Estimates, from a fitted model

For each compound: ML-estimated forbidden gap [electron volts]; ML-estimated shear modulus [GPa]; ML-estimated modulus of elasticity [GPa]; ML-estimated atomic volume [Å³/atom]
Zr2In3AgSe6: 0.73 19 46.6 25.5
CrFeBi$_2$S$_6$: 0.64 27 65 21.2
Y$_2$SiRhSe$_3$: 1.0 37 96 22.4
indium sulfide In$_4$S$_3$: 1.0 20 49.6 25.3
Cs2K0.1Na0.9SbCl6: 3.2 9 23.3 31.8
copper iron oxide Cu$_{3.6}$Fe$_{0.4}$O$_3$ [I4$_1$/amd, #141]: 1.5 26 69 12.04
O1 Sb1 Se2 Tb1: 0.9 29 73 22.2
K$_3$La$_{0.99}$Ce$_{0.01}$As$_2$O$_8$: 5.4 27 67 16.10
Mg0.31Zn0.69O: 4.0 46 123 11.94
I$_2$O$_7$ [C2/c, #15]: 3.1 23 57 14.37
Cu$_{0.01}$Bi$_2$Se$_{0.15}$Te$_{2.85}$: 0.22 19 47.4 33.4
In$_8$S$_{8.29}$Te$_{6.71}$: 1.4 16 40.7 27.1
C$_{12.6}$Y$_{5.4}$H$_{16}$O$_4$S$_2$: 3.3 21 53 10.56
PTa$_9$O$_{25}$: 4.2 62 173 12.94
Bi2Mo0.9Cr0.1O6: 2.4 39 91 13.89
iron lithium selenide FeLiSe$_2$ [P$\bar{4}$2c, #112]: 0.64 12 32.3 21.9